Machine-learning estimates, not calculations

[ML-estimated r2SCAN+rVV10] tetragonal NbP(001)/cubic Ag2O(100) interface (remark: this method failed a lab check: work of separation): work of separation = 4.5 J/m2
[ML-estimated r2SCAN+rVV10] cubic Laves phase PrMg2(110)/cubic La2Hf2O7(110) interface (remark: this method failed a lab check: work of separation): work of separation = 1.06 J/m2
[ML-estimated r2SCAN+rVV10] orthorhombic BaCu2S2(100)/cubic BeSe(100) interface: work of separation = 1.37 J/m2
[ML-estimated r2SCAN+rVV10] tetragonal TiAl(110)/tetragonal CuAlSe2(110) interface (remark: this method failed a lab check: work of separation): work of separation = 1.47 J/m2